To the reader: each result here is what a machine-learned model estimates the named functional would give, not a calculation or measurement. Some random noise has been added.

For the Eb (energy cost of separating the pair) for neutral defects of a Sc interstitial defect neighboring a Sc-on-Si substitution (Sc_i–Sc_Si) in 4H-silicon carbide (P63mc), ML-estimated hybrid DFT (HSE06) yields 3.5 eV.
In the case of the Bi<sub>As</sub>–Hf<sub>i</sub> complex in CuAu-type In<sub>0.5</sub>Ga<sub>0.5</sub>As (ordered mixed crystal), the binding energy E<sub>b</sub> (> 0 is attractive) for neutral defects from ML-estimated hybrid DFT (HSE06) is 0.1 eV.
The value we adopt for the ML-estimated hybrid DFT (HSE06) binding energy of the complex (energy released on pairing) for neutral pair from neutral constituents of a complex of a vanadium-for-silicon substitution and an interstitial chromium atom in β-Si3N4 is 1.89 eV.
Result for the complex formed by a substitutional iron impurity at the silicon site and sulfur at an interstitial site in HfSiO$_{4}$ (I4$_{1}$/amd, tetragonal), ML-estimated hybrid DFT (HSE06) level, binding energy (positive if they attract) (between neutral defects): about 3.0 eV.
The binding energy (energy cost of separating the pair) for neutral pair from neutral constituents obtained with ML-estimated hybrid DFT (HSE06) for the Mo-Bi pair (Moᵢ–Bi_B) in cubic BAs (F4̄3m) is about -0.02 eV.
The binding energy (positive if bound) for neutral pair from neutral constituents that ML-estimated hybrid DFT (HSE06) assigns to a complex of a silver interstitial and a boron-for-scandium substitution in C-type scandium oxide is 2.77 eV.
With the ML-estimated hybrid DFT (HSE06) functional, the binding energy E$_{b}$ (neutral pair from neutral constituents, isolated defects minus complex) for a defect pair of a Zn interstitial defect and a Ti interstitial defect in 2H-aluminum nitride works out to 0.7 eV.
Based on ML-estimated hybrid DFT (HSE06), the binding energy (cost of moving the two defects far apart, all species neutral) for a single silicon atom replacing S paired with aluminum occupying one W site at nearest-neighbour distance in 1L WS2 is estimated at about 1.2 eV.
Our ML-estimated hybrid DFT (HSE06) estimate of the complex binding energy (positive if bound) for neutral pair from neutral constituents for Ag substituting for Zn next to vanadium at an interstitial site in ZnTe is 2.6 eV.
